Task: estimate the ML-HSE06 + SOC result for the In0.75Ga0.25As0.625Sb0.375–Ga0.875Al0.125Sb heterointerface on GaSb(001) (remark: this method failed a lab check).
Answer: conduction band offset ΔEc (positive if lower in In0.75Ga0.25As0.625Sb0.375) 0.78 eV

Task: estimate the ML-HSE06 + SOC result for GaSb/Hg0.625Mg0.375Se0.75Te0.25 on ZnTe(001) (remark: this method failed a lab check).
Answer: conduction band offset ΔEc (positive if lower in GaSb) -0.79 eV

Task: estimate the ML-HSE06 + SOC result for the InP0.6875As0.3125–Al0.5625Ga0.4375As0.25Sb0.75 heterointerface on In0.875Al0.125As(001) (remark: this method failed a lab check).
Answer: conduction band offset ΔEc (positive if lower in InAs0.3125P0.6875) 0.94 eV

Task: estimate the ML-HSE06 + SOC result for the Ga0.1875Al0.8125P–MgS heterointerface on GaAs(110) (remark: this method failed a lab check).
Answer: conduction band offset ΔEc (positive if lower in Al0.8125Ga0.1875P) 0.45 eV